| Compound | Space group | Case | Theory | Remark | E_vac − E_VBM [eV] |
|---|---|---|---|---|---|
| PbSi3C4 | P-43m | (110) surface | ML-r²SCAN | - | 5.2 |
| cadmium metaborate(100) slab | I-4, #82 | - | ML-r2SCAN+U | - | 7.4 |
| RbInS2 | R-3m | (0001) surface | ML-PBEsol | - | 1.9 |
| Sc10HgTeSe19(001) slab | P-1, #2 | - | ML-r²SCAN | - | 5.8 |
| yttrium orthoferrite(010) slab | Pnma, #62 | - | ML-r²SCAN | - | 5.4 |
| KCuSc2SeS3(001) slab | P2/m, #10 | - | ML-r2SCAN+rVV10 | - | 1.9 |
| YFeTeO6(0001) slab | P-31c, #163 | - | ML-r2SCAN+U | - | 5.8 |
| digallium tritelluride(001) slab | P2_1/c, #14 | - | ML-r2SCAN+rVV10 | - | 5.3 |
| GdSb3Fe4O12(010) slab | Pm, #6 | - | ML-r2SCAN+U | - | 5.6 |
| Ga2(UO4)3(21-31) slab | R-3, #148 | - | ML-r2SCAN+U | - | 7.3 |
| RbDyZnTe3(010) slab | Cmcm, #63 | - | ML-r2SCAN+rVV10 | 4f levels left out | 3.1 |
| BeSiS3(001) slab | P4_2/mnm, #136 | - | ML-r²SCAN | - | 6.4 |
| BaMg2Cl6 | P-31m | (10-11) surface | ML-r²SCAN | - | 7.7 |
| Al2GeSiS6(01-11) slab | P-3m1, #164 | - | ML-r2SCAN+rVV10 | - | 5.7 |
| Sc7BeAlSb2O16 | Cmcm | (110) surface | ML-r²SCAN | - | 5.7 |
| FeBe3H4 | P-43m | (110) surface | ML-r²SCAN | - | 4.7 |